Output of a DFT surrogate for real and hypothetical materials (not first-principles results)

With ML-r2SCAN meta-GGA, we obtain for Co31Fe34La16Si19 amorphous alloy (remark: a learned potential made the glass; the modulus is about 15% above a fully relaxed glass's) a Young's modulus E of 94 GPa.
With ML-r2SCAN+rVV10, we obtain for a-Y0.65Zr0.35O1.675 (remark: a learned potential made the glass) a Young's modulus E of 123 GPa.
With ML-r2SCAN meta-GGA, we obtain for a-Ge53Sr47 (remark: a learned potential made the glass; the modulus is about 15% above a fully relaxed glass's) a Young's modulus E of 36.7 GPa.
With ML-r2SCAN+rVV10, we obtain for a-Hf0.6Lu0.22Ti0.1Nb0.08O1.93 (remark: a learned potential made the glass) a Young's modulus E of 135 GPa.
With ML-r2SCAN+rVV10, we obtain for a-Zn0.65Ga0.26In0.09O1.18 (remark: a learned potential made the glass) a Young's modulus E of 95 GPa.
Calculations on a-Ge37Se43Si12Te8 with ML-r2SCAN+rVV10 (remark: a learned potential made the glass) yield a Young's modulus E of 27.2 GPa.
Calculations on a-SiCaOxNy (Si:Ca = 76:24, O:N = 49:51) with ML-r2SCAN+rVV10 (remark: a learned potential made the glass) yield a Young's modulus E of 129 GPa.
With ML-r2SCAN+rVV10, we obtain for a-Hf0.71Ta0.25La0.04O2.105 (remark: a learned potential made the glass) a Young's modulus E of 133 GPa.
With ML-r2SCAN+rVV10, we obtain for amorphous Si57B36Al7 oxynitride with 28% N (remark: a learned potential made the glass) a Young's modulus E of 86 GPa.
Calculations on a-Nb0.65Al0.35O2.15 with ML-r2SCAN+rVV10 (remark: a learned potential made the glass) yield a Young's modulus E of 84 GPa.
With ML-r2SCAN+rVV10, we obtain for amorphous ZnO-WO3-Ta2O5-SnO2 (molar ratio 45.6:27.8:11.1:15.6) (remark: a learned potential made the glass) a Young's modulus E of 74 GPa.
Calculations on amorphous P47Zn27Si20Ti6 oxide with ML-r2SCAN+rVV10 (remark: a learned potential made the glass) yield a Young's modulus E of 58 GPa.
Calculations on a-Ge0.72Zn0.28O1.72 with ML-r2SCAN+rVV10 (remark: a learned potential made the glass) yield a Young's modulus E of 62 GPa.
With ML-r2SCAN+rVV10, we obtain for a-AlBaSiOxNy (Al:Ba:Si = 62:30:8, O:N = 51:49) (remark: a learned potential made the glass) a Young's modulus E of 98 GPa.
With ML-r2SCAN meta-GGA, we obtain for Bi17Co11Fe72 amorphous alloy (remark: a learned potential made the glass; the modulus is about 15% above a fully relaxed glass's) a Young's modulus E of 92 GPa.
With ML-r2SCAN+rVV10, we obtain for a-AlLaHfSrOxNy (Al:La:Hf:Sr = 45:34:14:7, O:N = 77:23) (remark: a learned potential made the glass) a Young's modulus E of 103 GPa.
With ML-r2SCAN+rVV10, we obtain for amorphous Zn77In16Hf7 oxide (remark: a learned potential made the glass) a Young's modulus E of 98 GPa.
Calculations on B7Co25Fe57Ta11 amorphous alloy with ML-r2SCAN meta-GGA (remark: a learned potential made the glass; the modulus is about 15% above a fully relaxed glass's) yield a Young's modulus E of 157 GPa.
Calculations on amorphous Hf69Al12Fe12Sr7 oxide with ML-r2SCAN+rVV10 (remark: a learned potential made the glass) yield a Young's modulus E of 133 GPa.
Calculations on a-Ge12Sb13Te75 with ML-r2SCAN+rVV10 (remark: a learned potential made the glass) yield a Young's modulus E of 20.4 GPa.
With ML-r2SCAN meta-GGA, we obtain for amorphous Co40B44Zr16 (remark: a learned potential made the glass; the modulus is about 15% above a fully relaxed glass's) a Young's modulus E of 211 GPa.
With ML-r2SCAN+rVV10, we obtain for amorphous Bi67Ge17La10Si6 oxide (remark: a learned potential made the glass) a Young's modulus E of 49.3 GPa.
Calculations on a-As26Ga23Se51 with ML-r2SCAN+rVV10 (remark: a learned potential made the glass) yield a Young's modulus E of 27.5 GPa.
With ML-r2SCAN meta-GGA, we obtain for Mo18Y82 amorphous alloy (remark: a learned potential made the glass; the modulus is about 15% above a fully relaxed glass's) a Young's modulus E of 40.5 GPa.